Rough figures, taken from calculations and perturbed at random

- 4H-SiC [P63mc], one Cl atom in place of a host C atom adjacent to a vacancy on the Si sublattice: approximate HSE06 +1/0 thermodynamic level (from VBM) 1.52 eV
- wurtzite GaN, interstitial N atom as a nearest neighbour of the B_Ga substitutional defect: approximate HSE06 pair binding energy at total charge -1 1.79 eV
- zircon, ZrSiO4, Al_Si-La_Zr pair: approximate HSE06 (remark: Al_Si–La_Zr(+2) can rearrange into a lower defect; the host may rearrange around Al_Si–La_Zr(+2); the host may rearrange around Al_Si–La_Zr(+1)) (+2/+1) level measured from the valence band maximum 0.29 eV
- silicon, complex of interstitial O and interstitial O: approximate HSE06 complex binding energy, O_i(0) + O_i(0) → O_i–O_i(0) 0.57 eV
- InGaZnO4 [P2/m], W_In-V_Ga pair, an ordered alloy: approximate HSE06 (remark: W_In–v_Ga(0) can rearrange into a lower defect; W_In–v_Ga can rearrange into a lower defect) transition level below conduction band (+1/0) 2.23 eV
- HfZrO4 [Pc], tantalum replacing a hafnium atom beside a strontium atom occupying a hafnium site, an ordered alloy: approximate HSE06 (remark: some electrons of Sr_Hf–Ta_Hf(-5) may be the host's own; Sr_Hf–Ta_Hf(-5) may not be converged) distance of the -3/-5 level below the conduction band 0.22 eV
- diamond, complex of a germanium atom occupying a carbon site and nitrogen on the carbon site: approximate HSE06 binding energy for Ge_C(0) + N_C(+1) → Ge_C–N_C(+1) 1.22 eV
- Ga2O3, Y on the Ga site paired with a Ga vacancy [-3], β-phase: approximate r2SCAN (remark: r2SCAN's barrier changed by +0.34 eV from the smaller supercell to the larger, so it may not be converged in the cell's size; In r2SCAN a form with the empty site further from the guest, or the host further rearranged, lies up to 0.2 eV below the lowest compact form) diffusion barrier (along [0 1 0]) 1.72 eV